Neural-network predictions for possibly hypothetical materials

[ML-DFT (r2SCAN)] cubic In7AlAs8 in F-43m: absolute infrared intensity of the most intense band = 2090 km/mol
[ML-DFT (r2SCAN)] Na4CdGa5Si3O16F in P-1: absolute infrared intensity of the most intense band = 2029 km/mol
[ML-DFT (r2SCAN)] Mg2Te3O8 in C2/c: absolute infrared intensity of the most intense band = 1246 km/mol
[ML-r²SCAN+U and HSE06] triclinic Fe2Ga2O5 in P-1: absolute infrared intensity of the most intense band = 911 km/mol
[ML-DFT (r2SCAN)] monoclinic MgTaO3 in P21/c: absolute infrared intensity of the most intense band = 697 km/mol
[ML-DFT (r2SCAN)] orthorhombic K2TiO3 in Cmce: absolute infrared intensity of the most intense band = 1158 km/mol
[ML-PBEsol+U] tetragonal Ba2VO4 in I4/mmm: absolute infrared intensity of the most intense band = 3162 km/mol
[ML-DFT (r2SCAN)] CsSrF3 in Pnma: absolute infrared intensity of the most intense band = 199 km/mol
[ML-DFT (r2SCAN)] monoclinic HfSi2O6 in C2/c: absolute infrared intensity of the most intense band = 1768 km/mol
[ML-DFT (r2SCAN)] orthorhombic Ba2TaN3 in Cmc21: absolute infrared intensity of the most intense band = 1881 km/mol
[ML-r²SCAN+U and HSE06] cubic Hf(NO3)2 in Pa-3: absolute infrared intensity of the most intense band = 4678 km/mol
[ML-DFT (r2SCAN)] BaCaO2 in P4/nmm: absolute infrared intensity of the most intense band = 1071 km/mol